* C3O6Sr8 [P21212], (010) surface: ML-r2SCAN+rVV10 E_vac − E_VBM 2.55 eV
* rock salt-type TaC(001)/Sr(111) interface: ML-r2SCAN+rVV10 (remark: this method failed a lab check) interfacial cleavage energy 1.44 J/m^2
* AgNbO3 [Pm-3m]: ML-HSE06 predicted band gap 2.70 eV
* orthorhombic perovskite-type LaGaO3(100)/Zn(0001) interface: ML-r2SCAN+rVV10 with HSE06 band edges Schottky barrier height for electrons 1.66 eV
* monoclinic SrRhBi [P21/c]: ML-r2SCAN bulk modulus 54 GPa
* trigonal Pd7Cu4Zn(11-21) surface [P-3m1]: ML-r2SCAN surface energy σ 1.63 J/m^2
* InGaAs (In fraction 0.6875)/Al0.625Ga0.375As0.625P0.375 interface grown on Hg0.1875Cd0.8125S(110): ML-HSE06 with spin–orbit coupling (remark: this method failed a lab check) band offset CBM(Al0.625Ga0.375As0.625P0.375) − CBM(In0.6875Ga0.3125As) 0.66 eV
* triclinic C12H22N4 [P-1]: ML-r2SCAN+rVV10 predicted band gap 3.41 eV
* two-layer MgIrTe4 slab: ML-r2SCAN+rVV10 (remark: this method failed a lab check) reversible work of separation per unit interface area 0.550 J/m^2
* RhAs contact on H-terminated diamond(111): ML-r2SCAN with HSE06 band edges (remark: this method failed a lab check) Schottky barrier height for electrons 4.80 eV
* C2/m As2Te3(001) on P42/mnm MgH2(100): ML-r2SCAN+rVV10 with HSE06 band edges band offset VBM(As2Te3) − VBM(MgH2) 2.43 eV
* amorphous Sb60Zn22Se18 oxide: ML-r2SCAN+rVV10 (remark: a learned potential made the glass) energy of formation ΔE_f -1.44 eV atom⁻¹
* triclinic Ba11W4O23 [P1]: ML-HSE06 clamped-ion dielectric permittivity ε(∞) 3.75
* ZnSeTe (Te fraction 0.0625)/SiGe (Ge fraction 0.21875) interface grown on Si(001): ML-HSE06 with spin–orbit coupling (remark: this method failed a lab check) band offset VBM(ZnSe0.9375Te0.0625) − VBM(Si0.78125Ge0.21875) -0.52 eV
* ZrNi contact on 3C-SiC(001): ML-r2SCAN interface energy 1.42 J/m^2
* Sc8InGa3P12 [P-3m1]: ML-r2SCAN shear modulus G 56 GPa
* hexagonal Ni2ZrSb(0001) surface [P63/mmc]: ML-r2SCAN+rVV10 surface energy σ 2.07 J/m^2
* Y2FeSi2 [C2/m], Fe and Si on each other's sites, charge: 0: ML-r2SCAN formation energy of a close antisite pair 2.01 eV
* monoclinic Sr2Al2TiO7 [P21]: ML-r2SCAN static ε_r 9.2
* monoclinic ZnCo2GeSi2O4F12 [C2/c]: ML-r2SCAN+rVV10 bulk modulus 68 GPa
* monoclinic Ba2AgCa3F12 [C2/m]: ML-r2SCAN+U (remark: without LO-TO splitting) highest Γ-point phonon frequency 452 cm-1
* Rh5IrAl6 [Cmmm]: ML-r2SCAN intrinsic resistivity at 300 K 6.5 micro-ohm cm
* cubic Ni3Ge7 [Im-3m]: ML-r2SCAN shear modulus G 29.8 GPa
* CaF2(111) deposited on ZrSe2(0001): ML-r2SCAN+rVV10 (remark: this method failed a lab check) work of separation (WoS) 0.25 J/m^2